Approximate values: calculated results with some random noise added.

Turning to diffusion of Nb-site Cr via Nb vacancies in bcc Nb (Im-3m), the approximate DFT (r2SCAN) maximum E_saddle among steps that move the dopant amounts to 1.0 eV.
For diffusion of C-site N via C vacancies in 3C-SiC (F-43m, q = +2, unpaired electrons: 1), the approximate hybrid DFT (HSE06) maximum E_saddle among steps that move the dopant is about 4.4 eV.
When diffusion of C-site B via C vacancies in rock-salt TaC (Fm-3m) is treated with approximate DFT (r2SCAN), the maximum E_saddle among steps that move the dopant is about 4.3 eV.
Turning to Sr migration by the vacancy mechanism in GeO2 (P42/mnm, rutile, on Ge's site, paired with a vacancy of Ge, charge -6) (remark: The guest and the vacancy have formal charges of one sign, so they may repel, and be kept together only by the definition), the approximate DFT (r2SCAN) maximum E_saddle among steps that move the dopant amounts to 2.62 eV.
The approximate hybrid DFT (HSE06) functional places the maximum E_saddle among steps that move the dopant for diffusion of Al-site La via Al vacancies in corundum Al2O3 (R-3c, q = -3) (remark: The lowest form has the vacancy as far from the guest as the definition allows, so they may repel, and be kept together only by the definition) at about 2.54 eV.
Checked the approximate hybrid DFT (HSE06) maximum E_saddle among steps that move the dopant for diffusion of F-site O via F vacancies in orthorhombic YF3 (Pnma, q = 0) and got 0.3 eV.
For diffusion of Zn-site Na via Zn vacancies in zinc-blende ZnS (F-43m, q = -3) (remark: The guest and the vacancy have formal charges of one sign, so they may repel, and be kept together only by the definition; In r2SCAN a form with the empty site further from the guest, or the host further rearranged, lies up to 0.3 eV below the lowest compact form; The r2SCAN search in 216 sites also met a path whose top is at only about 0.9 eV), we find the approximate DFT (r2SCAN) maximum E_saddle among steps that move the dopant to be about 0.2 eV.
According to approximate DFT (r2SCAN), the maximum E_saddle among steps that move the dopant for Ru migration by the vacancy mechanism in CoSi2 (Fm-3m, fluorite-type, on Co's site, paired with a vacancy of Co) equals 3.04 eV.
For Zr migration by the vacancy mechanism in Ga2O3 (C2/m, β-phase, on Ga's site, paired with a vacancy of Ga, charge -2) (remark: r2SCAN's barrier changed by -0.36 eV from the smaller supercell to the larger, so it may not be converged in the cell's size), the maximum E_saddle among steps that move the dopant expected from approximate DFT (r2SCAN) is 2.07 eV.
This section concerns diffusion of O-site S via O vacancies in rutile SnO2 (P42/mnm, q = +2), whose maximum E_saddle among steps that move the dopant in approximate DFT (r2SCAN) is 1.7 eV.
Within the approximate hybrid DFT (HSE06) approximation, the maximum E_saddle among steps that move the dopant for diffusion of Si-site N via Si vacancies in 4H-SiC (P63mc, q = +1) (remark: In r2SCAN a form with the empty site further from the guest, or the host further rearranged, lies up to 0.9 eV below the lowest compact form; In r2SCAN the search met a form with two or more host atoms on other elements' sites, 7.3 eV under the path's top; The program warned of excitonic_instability at the lowest form or on the highest hop, so an electronic state may not be the lowest; At the highest saddle the closed shell isn't the lowest electronic state) takes the value 7.6 eV.
In the case of diffusion of O-site S via O vacancies in wurtzite ZnO (P63mc, q = +2), the maximum E_saddle among steps that move the dopant from approximate DFT (r2SCAN) is about 0.57 eV.
[approximate hybrid DFT (HSE06)] The maximum E_saddle among steps that move the dopant for diffusion of Zn-site Cd via Zn vacancies in zinc-blende ZnSe (F-43m, q = -2) is about 1.1 eV.
Within the approximate hybrid DFT (HSE06) approximation, the maximum E_saddle among steps that move the dopant for diffusion of Al-site B via Al vacancies in zinc-blende AlAs (F-43m, q = -3) (remark: The lowest form's or the saddle's largest moves, in the smaller cell and then in HSE06, add up to over 0.8 Å, so HSE06's value is less sure) takes the value about 2.81 eV.
